# Learned estimates of DFT results for known or invented materials

Antisite nitrogen on the oxygen sublattice (NO) in Zn2AlO2N (Ibca, #73) was studied in ML-hybrid DFT (HSE06) (remark: further charges may be stable), where its acceptor ionization energy (0/-) equals 1.1 eV.

Within ML-DD-RSH-CAM, antimony at the tin position (SbSn) in HfSnO4 (Cmmm, #65) (remark: further charges may be stable) is found to have an acceptor ionization energy (0/-) of 5.2 eV.

Magnesium at the indium position (MgIn) in indium antimonate (P21/c, #14) was studied in ML-DD-RSH-CAM (remark: further charges may be stable), where its acceptor ionization energy (0/-) equals 1.8 eV.

Nitrogen at the oxygen position (NO) in sodium beryllate (Ibam, #72) was studied in ML-r2SCAN with HSE06 band edges (remark: further charges may be stable), where its acceptor ionization energy (0/-) equals 3.2 eV.

Ag on Cd's site in CdTe (P63mc) was studied in ML-r2SCAN+rVV10 with HSE06 band edges (remark: further charges may be stable), where its acceptor ionization energy (0/-) equals 0.2 eV.

Carbon at the oxygen position (CO) in yttrium tantalate (I41/amd, #141) was studied in ML-hybrid DFT (HSE06) (remark: further charges may be stable), where its acceptor ionization energy (0/-) equals 3.5 eV.

Nitrogen at the selenium position (NSe) in Y2Sc3Ga5Ag10Se20 (C2, #5) was studied in ML-DD-RSH-CAM (remark: further charges may be stable), where its acceptor ionization energy (0/-) equals 0.1 eV.

Fluorine at the selenium position (FSe) in Ag2As2SeS3 (C2, #5) was studied in ML-r2SCAN+rVV10 with HSE06 band edges (remark: further charges may be stable), where its acceptor ionization energy (0/-) equals 1.1 eV.

Within ML-r2SCAN with HSE06 band edges, Mg on La's site in LaZnAsO (P4/nmm) (remark: further charges may be stable) is found to have an acceptor ionization energy (0/-) of 0.0 eV.

Within ML-r2SCAN+rVV10 with HSE06 band edges, the oxygen self-interstitial (O_{i}) in C3H9N3O3 (Fm-3m, #225) (remark: further charges may be stable) is found to have an acceptor ionization energy (0/-) of 3.2 eV.

Silver at the zinc position (AgZn) in zinc(II) oxide (P63mc, #186) was studied in ML-hybrid DFT (HSE06) (remark: further charges may be stable), where its acceptor ionization energy (0/-) equals 1.1 eV.

Se on Be's site in CdBeSe2 (Pmn21) was studied in ML-r2SCAN+rVV10 with HSE06 band edges (remark: further charges may be stable), where its acceptor ionization energy (0/-) equals 1.6 eV.

Within ML-DD-RSH-CAM, lithium at the cadmium position (LiCd) in BeCdSi2P4 (I-4, #82) (remark: further charges may be stable) is found to have an acceptor ionization energy (0/-) of 0.1 eV.

Within ML-hybrid DFT (HSE06), a selenium monovacancy (VSe) in ReSePo (P-3m1, #164) (remark: further charges may be stable) is found to have an acceptor ionization energy (0/-) of 0.8 eV.

Within ML-DD-RSH-CAM, nitrogen at the tellurium position (NTe) in Tl2AsAlTe4 (I-4, #82) (remark: further charges may be stable) is found to have an acceptor ionization energy (0/-) of 0.0 eV.

Al on Ge's site in Cu2HgGeSeS3 (Cm) was studied in ML-r2SCAN with HSE06 band edges (remark: further charges may be stable), where its acceptor ionization energy (0/-) equals 0.0 eV.

Within ML-hybrid DFT (HSE06), magnesium at the yttrium position (MgY) in yttrium aluminum borate (R32, #155) (remark: further charges may be stable) is found to have an acceptor ionization energy (0/-) of 0.7 eV.

Within ML-r2SCAN with HSE06 band edges, Te on N's site in MgGa2GeN4 (I-42m) (remark: further charges may be stable) is found to have an acceptor ionization energy (0/-) of 3.5 eV.

Within ML-DD-RSH-CAM, Ag on S's site in NaLi2AgS2 (Pmn21) (remark: further charges may be stable) is found to have an acceptor ionization energy (0/-) of 3.1 eV.

Co on Mg's site in Mg2Si2HgAs2P4 (I41md) was studied in ML-r2SCAN+rVV10 with HSE06 band edges (remark: further charges may be stable), where its acceptor ionization energy (0/-) equals 1.1 eV.

S on Bi's site in Bi2TeS2 (P3m1) was studied in ML-r2SCAN with HSE06 band edges (remark: further charges may be stable), where its acceptor ionization energy (0/-) equals 0.7 eV.

Within ML-hybrid DFT (HSE06), the nitrogen self-interstitial (N_{i}) in MnFe4NSe4 (P2/c, #13) (remark: further charges may be stable) is found to have an acceptor ionization energy (0/-) of 0.9 eV.

Within ML-r2SCAN with HSE06 band edges, aluminum at the germanium position (AlGe) in melilite-type Ba2ZnGe2O7 (remark: further charges may be stable) is found to have an acceptor ionization energy (0/-) of 1.5 eV.

Antisite selenium on the gallium sublattice (SeGa) in Ga4Ag2Se4S3 (P-1, #2) was studied in ML-hybrid DFT (HSE06) (remark: further charges may be stable), where its acceptor ionization energy (0/-) equals 0.8 eV.

Antisite niobium on the silver sublattice (NbAg) in KAg2NbSe4 (Ama2, #40) was studied in ML-r2SCAN+rVV10 with HSE06 band edges (remark: further charges may be stable), where its acceptor ionization energy (0/-) equals 1.9 eV.

An oxygen monovacancy (VO) in SrInIO6 (P-31c, #163) was studied in ML-hybrid DFT (HSE06) (remark: further charges may be stable), where its acceptor ionization energy (0/-) equals 3.6 eV.

Within ML-DD-RSH-CAM, tin at the antimony position (SnSb) in lithium hexafluoroantimonate(V) (R-3, #148) (remark: further charges may be stable) is found to have an acceptor ionization energy (0/-) of 5.5 eV.

Within ML-hybrid DFT (HSE06), nitrogen at the sulfur position (NS) in ZnP2S6 (C2/c, #15) (remark: further charges may be stable) is found to have an acceptor ionization energy (0/-) of 0.5 eV.

Within ML-r2SCAN with HSE06 band edges, a zinc monovacancy (VZn) in Ag2ZnGeS4 (Pmn21, #31) (remark: further charges may be stable) is found to have an acceptor ionization energy (0/-) of 0.4 eV.

Within ML-r2SCAN with HSE06 band edges, a germanium monovacancy (VGe) in Ge4Te3Ir2S2 (R-3, #148) (remark: further charges may be stable) is found to have an acceptor ionization energy (0/-) of 0.2 eV.

Vanadium at the copper position in Cu2HfTeSeS (C2/m, #12) was studied in ML-r2SCAN with HSE06 band edges (remark: further charges may be stable), where its acceptor ionization energy (0/-) equals 0.8 eV.

Antisite palladium on the silver sublattice (PdAg) in AgPdSbS3 (P212121, #19) was studied in ML-r2SCAN with HSE06 band edges (remark: further charges may be stable), where its acceptor ionization energy (0/-) equals 0.9 eV.